Machine-learning estimates, not calculations

HfO2 [Pca21], In on Hf's site next to N on O's site by ML-predicted hybrid DFT (HSE06) -> E_b (positive if bound) for (In_Hf–N_O)⁻ formed from In_Hf⁻ + N_O⁰ 0.13 eV
ordered Hf0.5Zr0.5O2 [Pc], Fe–C complex (Fe_Zr–C_O), an ordered alloy by surrogate hybrid DFT (HSE06) -> E_b (positive if bound) for (C_O–Fe_Zr)⁰ formed from C_O⁺ + Fe_Zr⁻ 2.13 eV
wurtzite aluminum nitride [P63mc], Si–Fe complex (Si_N–Fe_Al) by surrogate hybrid DFT (HSE06) -> E_b (positive if bound) for (Fe_Al–Si_N)⁺ formed from Fe_Al⁰ + Si_N⁺ 1.19 eV
A-lanthanum oxide, Na–Fe complex (Na_i–Fe_i) by ML-hybrid DFT (HSE06) -> E_b (positive if bound) for (Fe_i–Na_i)³⁺ formed from Fe_i²⁺ + Na_i⁺ -0.08 eV
germanium-I, H–Te complex (H_i–Te_Ge) by ML-estimated hybrid DFT (HSE06) -> E_b (positive if bound) for (Te_Ge–H_i)⁺ formed from Te_Ge²⁺ + H_i⁻ 1.3 eV
α-Al2O3 [R-3c], Si on O's site next to Sn on Al's site by ML-predicted hybrid DFT (HSE06) -> E_b (positive if bound) for (Si_O–Sn_Al)⁷⁺ formed from Si_O⁶⁺ + Sn_Al⁺ -2.73 eV
zincblende Si0.5Ge0.5 [F-43m], N–C complex (N_Ge–C_Si), an ordered alloy by surrogate hybrid DFT (HSE06) -> E_b (positive if bound) for (C_Si–N_Ge)⁰ formed from C_Si⁰ + N_Ge⁰ 0.37 eV
InGaZnO4 [P2/m], W on Zn's site next to interstitial N, an ordered alloy by ML-estimated hybrid DFT (HSE06) -> E_b (positive if bound) for (W_Zn–N_i)³⁺ formed from W_Zn³⁺ + N_i⁰ 1.62 eV